Estimates, from a fitted model

Columns: ML-estimated C13 [GPa]; ML-estimated modulus of elasticity [GPa]; ML-estimated shear modulus [GPa]; ML-estimated Debye temperature Θ_D [kelvins]
B2As3 (#167): 44 137 58 410
CaMg(TiO3)2: 110 257 103 670
HfMg2: 34 93 37.8 280
Ru3Ge: 190 277 104 400
AlS: 11 53 21.3 320
LaN0.99O0.01: 80 166 64 360
SrH2O2: 10 48.4 19.6 340
Re0.6V0.4Si2: 100 376 163 640
AlLiS2 (#122): 44 61 23.7 420
TiGa2 (#191): 64 178 71 440
PdMg2: 35 75 28.0 300
ZnBaTi2N4: 90 164 62 450
PbHf0.56Mn0.44O3: 80 164 68 340
B2Ir: 230 287 116 420
NdCr2Ga2: 52 99 38.7 270
SrBrCl: 23 38.9 15.4 210
CsSr4B2N5: 41 59 22.8 280